# Machine-learning estimates for real and hypothetical materials (not first-principles results)

[ML-r2SCAN] V-Rh-Ga compound V₂Rh₅Ga (space group Pbam, no. 55): interband part of Im ε(ω) at a photon energy of 2 eV = 47.2
[ML-r2SCAN] LaAu2In2 (space group P4/nmm): interband part of Im ε(ω) at a photon energy of 2 eV = 14.4
[ML-r2SCAN] Mg₅Cr₁₀C₃N₂ (space group P4mm, no. 99): interband part of Im ε(ω) at a photon energy of 2 eV = 17.7
[ML-r2SCAN] Mg₃Si₂ (magnesium silicide) (space group C2/c, no. 15): interband part of Im ε(ω) at a photon energy of 2 eV = 30.7
[ML-r2SCAN] Ni-Pt-Co-Zn compound NiPtCoZn (space group P4mm, no. 99): interband part of Im ε(ω) at a photon energy of 2 eV = 19.9
[ML-r2SCAN] GdAl2 (space group P6/mmm): interband part of Im ε(ω) at a photon energy of 2 eV = 19.0
[ML-r2SCAN] Mg-Ca-Pd-Sn compound Mg₂CaPd₃Sn₄ (space group P-4m2, no. 115): interband part of Im ε(ω) at a photon energy of 2 eV = 10.4
[ML-r2SCAN] LaZn11Al (space group C2/m): interband part of Im ε(ω) at a photon energy of 2 eV = 42.8
[ML-r2SCAN] Sr2Au3Sn (space group Imm2): interband part of Im ε(ω) at a photon energy of 2 eV = 11.1
[ML-r2SCAN] Al-Co-Rh-Au compound Al₇Co₃Rh₃Au (space group P-3m1, no. 164): interband part of Im ε(ω) at a photon energy of 2 eV = 13.9
[ML-r2SCAN] V-Cu-Ag-Al compound VCu₄AgAl₂ (space group I4₁/amd, no. 141): interband part of Im ε(ω) at a photon energy of 2 eV = 21.8
[ML-r2SCAN] TiZrSi (titanium zirconium silicide) (space group Pnma, no. 62): interband part of Im ε(ω) at a photon energy of 2 eV = 20.0
[ML-r2SCAN] MgNpGe4Pt4 (space group P1): interband part of Im ε(ω) at a photon energy of 2 eV = 19.1
[ML-r2SCAN+rVV10] Fe₂Au₅As₃ (iron gold arsenide) (space group P2₁/c, no. 14): interband part of Im ε(ω) at a photon energy of 2 eV = 24.1
[ML-r2SCAN] Ca-Y-Sn-Pd compound CaYSn₈Pd₂ (space group P1, no. 1): interband part of Im ε(ω) at a photon energy of 2 eV = 25.2
[ML-r2SCAN] LaIr₃AuSi (lanthanum iridium gold silicide) (space group P6/mmm, no. 191): interband part of Im ε(ω) at a photon energy of 2 eV = 17.5